# Output of a DFT surrogate for materials that may not exist

a-Sb16Si10Te44S30 by an ML model of a learned potential -> volumetric mass density 4.50 g/cm3
amorphous 89.5SiO2-10.5Sc2O3 (mol%) by an ML model of a learned potential -> volumetric mass density 2.38 g/cm3
a-Ge66Sb18Se16 by an ML model of a learned potential -> volumetric mass density 5.07 g/cm3
amorphous Ge16Sb9Te75 by an ML model of a learned potential -> volumetric mass density 5.59 g/cm3
a-Si0.6Y0.28Ti0.12O1.447N0.276 by an ML model of a learned potential -> volumetric mass density 3.41 g/cm3
a-As61Ru12Se27 by an ML model of a learned potential -> volumetric mass density 4.62 g/cm3
a-Ge21Ga12S55Se12 by an ML model of a learned potential -> volumetric mass density 3.01 g/cm3
a-Si0.76Al0.15Sr0.09O0.917N0.612 by an ML model of a learned potential -> volumetric mass density 2.88 g/cm3
a-Mg0.51Si0.49O1.029N0.307 by an ML model of a learned potential -> volumetric mass density 2.76 g/cm3
a-Sb25Si17As9Se49 by an ML model of a learned potential -> volumetric mass density 4.27 g/cm3
amorphous 40.2La2O3-38.4Al2O3-21.4SiO2 (mol%) by an ML model of a learned potential -> volumetric mass density 4.59 g/cm3
a-Sb20Ge24Si14Se42 by an ML model of a learned potential -> volumetric mass density 4.43 g/cm3
a-Si40Sb15Te45 by an ML model of a learned potential -> volumetric mass density 4.53 g/cm3
amorphous Si59La33Cu8 oxide by an ML model of a learned potential -> volumetric mass density 3.85 g/cm3
amorphous As42Sc8Te34Se16 by an ML model of a learned potential -> volumetric mass density 4.91 g/cm3
amorphous Se64Al23La13 oxynitride with 36% N by an ML model of a learned potential -> volumetric mass density 4.18 g/cm3
amorphous Si18Ge9Te48Se25 by an ML model of a learned potential -> volumetric mass density 4.33 g/cm3
a-Sb14Si11Se75 by an ML model of a learned potential -> volumetric mass density 4.23 g/cm3
melt-quenched amorphous Mg0.57Si0.36Ti0.07OxNy (N/(N+O) = 0.21) by an ML model of a learned potential -> volumetric mass density 2.88 g/cm3
a-Ge56S44 by an ML model of a learned potential -> volumetric mass density 3.74 g/cm3
a-Si32Sb5Ga56S7 by an ML model of a learned potential -> volumetric mass density 4.32 g/cm3
amorphous 88.9SiO2-5.6Y2O3-5.6La2O3 (mol%) by an ML model of a learned potential -> volumetric mass density 2.88 g/cm3
a-As24Sb4Ge9Te46Se17 by an ML model of a learned potential -> volumetric mass density 5.10 g/cm3
amorphous 40.8Al2O3-59.2SiO2 (mol%) by an ML model of a learned potential -> volumetric mass density 2.56 g/cm3